{"formula": "Zr3Nb3V8N8", "sg": "Cm", "case": "neutral N vacancy, N-rich", "xc": "ML-r2SCAN meta-GGA", "energy of formation [eV]": 3.00}
{"formula": "Ga₃LaMg", "sg": "I4̄m2", "case": "neutral lanthanum monovacancy, La-rich growth conditions", "xc": "ML-r2SCAN meta-GGA", "energy of formation [eV]": 3.46}
{"formula": "Ge₄Se₃Te", "sg": "R3m", "case": "neutral selenium monovacancy, Se-rich growth conditions", "xc": "ML-r²SCAN+rVV10", "energy of formation [eV]": 2.12}
{"formula": "AlAu₁₄Mg₃Mn₂Sr₄", "sg": "P4/mmm", "case": "neutral strontium monovacancy, Sr-rich growth conditions", "xc": "ML-r2SCAN meta-GGA", "energy of formation [eV]": 2.81}
{"formula": "Pr₂Se₉Si₂SnTe₂", "sg": "C2/m", "case": "neutral selenium monovacancy, Se-rich growth conditions", "xc": "ML-r2SCAN meta-GGA", "energy of formation [eV]": 1.17}
{"formula": "LuYSi2O7", "sg": "C2", "case": "neutral Si vacancy, Si-rich", "xc": "ML-r2SCAN meta-GGA", "energy of formation [eV]": 14.10}
{"formula": "Ge₉Nb₄W₂Zr₆", "sg": "C2/m", "case": "neutral germanium monovacancy, Ge-rich growth conditions", "xc": "ML-r2SCAN meta-GGA", "energy of formation [eV]": 2.10}
{"formula": "YHf3P4", "sg": "P63/mmc", "case": "neutral P vacancy, P-rich", "xc": "ML-r2SCAN meta-GGA", "energy of formation [eV]": 3.80}
{"formula": "GaMo₂O₄", "sg": "I4₁/a", "case": "neutral oxygen monovacancy, O-rich growth conditions", "xc": "ML-r2SCAN meta-GGA", "energy of formation [eV]": 4.69}
{"formula": "AgCoS₂", "sg": "P2₁/m", "case": "neutral sulfur monovacancy, S-rich growth conditions", "xc": "ML-r2SCAN meta-GGA", "energy of formation [eV]": 2.24}
{"formula": "Gd₂MgS₄", "sg": "R3̄m", "case": "neutral sulfur monovacancy, S-rich growth conditions", "xc": "ML-HSE06+D3", "energy of formation [eV]": 4.47}
{"formula": "Al₅Ca₄Si₆", "sg": "Cmc2₁", "case": "neutral aluminum monovacancy, Al-rich growth conditions", "xc": "ML-r2SCAN meta-GGA", "energy of formation [eV]": 0.60}
{"formula": "F₂GdLaO₂", "sg": "P4̄m2", "case": "neutral fluorine monovacancy, F-rich growth conditions", "xc": "ML-r2SCAN meta-GGA", "energy of formation [eV]": 6.77}
{"formula": "NaMgInHg3Se5S", "sg": "I-42m", "case": "neutral Hg vacancy, Hg-rich", "xc": "ML-r²SCAN+rVV10", "energy of formation [eV]": 2.18}
{"formula": "La₂S₄Zn", "sg": "Pnma", "case": "neutral sulfur monovacancy, S-rich growth conditions", "xc": "ML-r²SCAN+rVV10", "energy of formation [eV]": 4.13}
{"formula": "Ba₇F₈In₂Te₆", "sg": "C2/m", "case": "neutral fluorine monovacancy, F-rich growth conditions", "xc": "ML-r2SCAN meta-GGA", "energy of formation [eV]": 5.96}
{"formula": "MgCdSe2", "sg": "R3m", "case": "neutral Se vacancy, Se-rich", "xc": "ML-r²SCAN+rVV10", "energy of formation [eV]": 3.16}
{"formula": "CuIn₂La₈", "sg": "C2/m", "case": "neutral lanthanum monovacancy, La-rich growth conditions", "xc": "ML-r2SCAN meta-GGA", "energy of formation [eV]": 1.00}
{"formula": "CsF₅Hg", "sg": "Imma", "case": "neutral cesium monovacancy, Cs-rich growth conditions", "xc": "ML-r2SCAN meta-GGA", "energy of formation [eV]": 6.72}
{"formula": "N₆Sn₄Zn", "sg": "Pnma", "case": "neutral nitrogen monovacancy, N-rich growth conditions", "xc": "ML-r²SCAN+rVV10", "energy of formation [eV]": 0.55}
{"formula": "CuGaHf₄NaS₁₂", "sg": "Cmmm", "case": "neutral sulfur monovacancy, S-rich growth conditions", "xc": "ML-r2SCAN meta-GGA", "energy of formation [eV]": 0.08}
{"formula": "KNaWO4·H2O", "sg": "Pbca", "case": "neutral H vacancy, H-rich", "xc": "ML-r2SCAN meta-GGA", "energy of formation [eV]": 3.17}
{"formula": "As₂Ga₂Se₃Sr₄", "sg": "R3̄m", "case": "neutral selenium monovacancy, Se-rich growth conditions", "xc": "ML-r2SCAN meta-GGA", "energy of formation [eV]": 5.12}
{"formula": "alpha-GaGeTe", "case": "neutral gallium monovacancy, Ga-rich growth conditions", "xc": "ML-r²SCAN+rVV10", "energy of formation [eV]": 1.77}
{"formula": "Ni3SiN2", "sg": "P63/mmc", "case": "neutral N vacancy, N-rich", "xc": "ML-r2SCAN meta-GGA", "energy of formation [eV]": 0.22}
{"formula": "In2WO4", "sg": "I4/mmm", "case": "neutral In vacancy, In-rich", "xc": "ML-r2SCAN meta-GGA", "energy of formation [eV]": 0.13}
{"formula": "NZP-type CaHf₄O₂₄P₆", "case": "neutral calcium monovacancy, Ca-rich growth conditions", "xc": "ML-r2SCAN meta-GGA", "energy of formation [eV]": 10.98}
{"formula": "Cu₂GeS₄Zn", "sg": "Pmn2₁", "case": "neutral sulfur monovacancy, S-rich growth conditions", "xc": "ML-r²SCAN+rVV10", "energy of formation [eV]": 2.33}
{"formula": "Al₇BaKNb₈Pt₄₈Sr₁₅", "sg": "R3m", "case": "neutral platinum monovacancy, Pt-rich growth conditions", "xc": "ML-r2SCAN meta-GGA", "energy of formation [eV]": 0.63}
{"formula": "Ti3NbN4", "sg": "Cmmm", "case": "neutral N vacancy, N-rich", "xc": "ML-r2SCAN meta-GGA", "energy of formation [eV]": 2.40}
{"formula": "GaRh₃", "sg": "Pm3̄m", "case": "neutral rhodium monovacancy, Rh-rich growth conditions", "xc": "ML-r2SCAN meta-GGA", "energy of formation [eV]": 1.25}
{"formula": "N₃Pa₂Zr", "sg": "P6₃/mmc", "case": "neutral nitrogen monovacancy, N-rich growth conditions", "xc": "ML-DFT (PBEsol)", "energy of formation [eV]": 4.05}